Neural-network predictions for known or invented materials (not first-principles results)

With ML-HSE06, we obtain for a Li-on-Sr substitution in monoclinic SrAlGeBrO₇ in C2/c, No. 15 (remark: further charges may be stable) a (0/−) charge transition level above the VBM of 0.9 eV. Calculations on orthorhombic AgAsO₂ in Pna2₁, No. 33 with ML-r²SCANh yield a total (electronic + ionic) dielectric constant of 8. Calculations on the VP/Si(001) interface, with Se segregation with ML-r2SCAN yield an interface energy per unit area of 1.5 J m⁻². With ML-r2SCAN, we obtain for rhodium containing dissolved arsenic at 600 kelvin a Gibbs free energy of grain boundary segregation of -0.9 eV.